Neural-network predictions (not first-principles results):

[ML-DFT (r2SCAN)] CaMn2Al2 (I4/mmm): E_coh = 3.31 eV per atom
[ML-r²SCAN+rVV10] tetragonal IMg4PTe2 (I-42m, tetragonal): E_coh = 3.08 eV per atom